Within ML-hybrid DFT (HSE06), Sr14CaZnO16 in Pmmm, No. 47 is found to have an electronic part of the relative permittivity (εel) of 3.4.
MgY3O2N2 in P3m1, No. 156 was studied in ML-DFT (r2SCAN), where its shear modulus G equals 85 GPa.
Within ML-r2SCAN+rVV10 with HSE06 band edges, cubic YN (100) with a hexagonal Ru (0001) overlayer (remark: this method failed a lab check) is found to have an n-type Schottky barrier height of 0.0 eV.
Within ML-hybrid DFT (HSE06), Be4Zn8Se9S3 in I-42m, No. 121 is found to have an estimated VBM–CBM gap of 3.3 eV.
Within ML-DFT (r2SCAN), CaCuV2O7 in P-1, No. 2 is found to have a formation enthalpy of -2.4 eV atom⁻¹.
Within ML-r2SCAN+rVV10, tetragonal MnPd (001) on tetragonal Cu2ZnSnSe4 (100) (remark: this method failed a lab check) is found to have a W_sep of 1.9 J/m².
Sn on As's site in Be2Si2AsP3 in C2 was studied in ML-r2SCAN with HSE06 band edges (remark: further charges may be stable), where its (+/0) charge transition level above the VBM equals 0.3 eV.
Mg2SrUO7 in Imm2 was studied in ML-r2SCAN+rVV10, where its formation enthalpy equals -2.9 eV atom⁻¹.
Within ML-r2SCAN+rVV10, NaGaSe2 in I-42d, No. 122 (T/K = 300) is found to have a phonon thermal conductivity of the isotopically pure crystal of 1.2 W/(m K).
Within ML-hybrid DFT (HSE06), the (110) surface of CdZnS2 in Pmc21 (from the bulk band edges) is found to have an IP of 6.7 eV.
The (10-11) surface of AlRhF6 in R-3 was studied in ML-r2SCAN+rVV10, where its surface energy equals 1.4 J/m².
Within ML-DFT (r2SCAN), TbPt4Ag in F-43m is found to have a shear modulus G of 76 GPa.
Within ML-r2SCAN+U and HSE06, cryolite-type sodium hexafluorochromate(III) is found to have an electronic part of the relative permittivity (εel) of 2.0.
Within ML-DFT (r2SCAN), amorphous SiO2/HfO2 with an oxide layer of 50% Ac and 50% Pm (remark: a learned potential made the glass; this method failed a lab check; the HfO2 is largely crystalline) is found to have a gate threshold voltage shift of -0.58 V.
Within ML-DFT (r2SCAN), a (102) slab of RbCa3Sb2 in C2/m, No. 12 is found to have a surface energy of 0.4 J/m².
A (010) slab of Hf6Zr3N in Cmc2_1, No. 36 was studied in ML-DFT (r2SCAN), where its surface energy equals 1.9 J/m².